ML estimates for possibly hypothetical materials (not calculations):

formula & symmetry & theory & remark & largest atom-resolved magnetic moment [μB] \\
\hline
LaSm3Cr4O12 & Pm & ML-r2SCAN+U & 4f moments left out & 2.42 \\